Within ML-r2SCAN+U, Sm$_{2}$Ti$_{2}$O$_{7}$ in #36 is found to have an average phonon frequency of 352 cm⁻¹.
Hg$_{18}$H$_{20}$CuN$_{4}$O$_{6}$ in #2 was studied in ML-r2SCAN+rVV10, where its average phonon frequency equals 659 cm⁻¹.
Mg$_{4}$MnS$_{5}$ in #82 was studied in ML-r2SCAN+rVV10, where its average phonon frequency equals 239 cm⁻¹.
Within ML-r²SCAN, MgNiPd$_{2}$O$_{6}$ in #69 is found to have an average phonon frequency of 401 cm⁻¹.
Within ML-r²SCAN, La$_{2}$Zr$_{2}$O$_{5}$Se$_{2}$ in #139 is found to have an average phonon frequency of 266 cm⁻¹.
SrPd(CO$_{3}$)$_{2}$ in #148 was studied in ML-r²SCAN, where its average phonon frequency equals 529 cm⁻¹.
Within ML-r²SCAN, rock-salt CeP is found to have an average phonon frequency of 167 cm⁻¹.
Within ML-r2SCAN+rVV10, Cu$_{2}$CdSnTe$_{4}$ in #82 is found to have an average phonon frequency of 115 cm⁻¹.
Within ML-r²SCAN, CsBeF$_{3}$ in #19 is found to have an average phonon frequency of 326 cm⁻¹.
Within ML-r²SCAN, Sc$_{6}$FN$_{2}$ in #12 is found to have an average phonon frequency of 277 cm⁻¹.
BaLaBiNiO6 in P1 was studied in ML-r2SCAN+U, where its average phonon frequency equals 276 cm⁻¹.
Pb$_{2}$CaBr$_{6}$ in #147 was studied in ML-r2SCAN+rVV10, where its average phonon frequency equals 94 cm⁻¹.
RbCaScCl$_{6}$ in #163 was studied in ML-r2SCAN+rVV10, where its average phonon frequency equals 157 cm⁻¹.
Within ML-r2SCAN+rVV10, RbPSeO$_{2}$ in #71 is found to have an average phonon frequency of 343 cm⁻¹.
Within ML-r²SCAN, Cu3MnSe4 in P-43m is found to have an average phonon frequency of 154 cm⁻¹.
lithium sodalite (Li$_{4}$Al$_{3}$Si$_{3}$O$_{12}$Cl) was studied in ML-r²SCAN, where its average phonon frequency equals 486 cm⁻¹.
Within ML-r2SCAN+U, BaFe(WS$_{4}$)$_{2}$ in #2 is found to have an average phonon frequency of 219 cm⁻¹.
Within ML-r²SCAN, Te20O41 in P1 is found to have an average phonon frequency of 325 cm⁻¹.
TcAu in Pm-3m was studied in ML-r²SCAN, where its average phonon frequency equals 130 cm⁻¹.
Within ML-r2SCAN+U, β-NiUO$_{4}$ is found to have an average phonon frequency of 328 cm⁻¹.
Within ML-r2SCAN+rVV10, Cs$_{2}$TeBr$_{6}$ in #225 is found to have an average phonon frequency of 85 cm⁻¹.
Within ML-r²SCAN, SrV8Cu4Hg3O28 in P1 is found to have an average phonon frequency of 373 cm⁻¹.
Within ML-r²SCAN, K2RbSn3F15 in P21/c is found to have an average phonon frequency of 257 cm⁻¹.
Within ML-r2SCAN+rVV10, LiMg$_{2}$AlO$_{4}$ in #121 is found to have an average phonon frequency of 440 cm⁻¹.
RbMgSb in P4/nmm was studied in ML-r2SCAN+rVV10, where its average phonon frequency equals 127 cm⁻¹.
Within ML-r²SCAN, Bi2CF2 in P-3m1 is found to have an average phonon frequency of 209 cm⁻¹.
SrSc$_{2}$O$_{4}$ in #25 was studied in ML-r²SCAN, where its average phonon frequency equals 332 cm⁻¹.
LiIrO$_{2}$ in #194 was studied in ML-r²SCAN, where its average phonon frequency equals 360 cm⁻¹.
CrO in #66 was studied in ML-r2SCAN+U, where its average phonon frequency equals 353 cm⁻¹.
Within ML-r²SCAN, Sn(NO$_{3}$)$_{2}$ in #205 is found to have an average phonon frequency of 547 cm⁻¹.
Within ML-r2SCAN+rVV10, InHfPSe$_{6}$ in #14 is found to have an average phonon frequency of 161 cm⁻¹.
Within ML-r²SCAN, Ba$_{2}$Sr in #69 is found to have an average phonon frequency of 65.6 cm⁻¹.